Estimates for ideal, clean interfaces

crystal, functional, remark, work of separation [J/m²]
HoTl(100) on top of Er2O2Se(01-11), ML-r2SCAN+rVV10, this method failed a lab check: work of separation, 2
BaS(100) on top of SrS2(001), ML-r2SCAN+rVV10, -, 0.4
TiSi2(111) (Fddd) on top of VN(100), ML-r2SCAN+rVV10, -, 1.26
TiAl(101) on Ta-ended TaB2(0001) (aluminium diboride structure), ML-r2SCAN+rVV10, "this method has passed no lab check, and failed one on pairs that react", 4.6
ScB2(10-11) on top of GdVO4(110), ML-r2SCAN+rVV10, this method failed a lab check: work of separation, 1.71
Li2CeP2(0001) on top of SrCl2(111), ML-r2SCAN+rVV10, -, 0.23
TiO2(110) (P42/mnm) on top of Ar(111), ML-r2SCAN+rVV10, -, 0.17
P-6m2 NbN(10-11) on P63/mmc Ru(10-10), ML-r2SCAN+rVV10, -, 4.86
Zr5Si3(10-10) on top of SrTl(100), ML-r2SCAN+rVV10, -, 2.37
Ta(110) on top of ZrMo2(100), ML-r2SCAN+rVV10, -, 4.52
TaGe2(10-11) on top of Cu(110), ML-r2SCAN+rVV10, -, 2.95
YCo5(10-10) on top of Hf2Te(001), ML-r2SCAN+rVV10, -, 2.63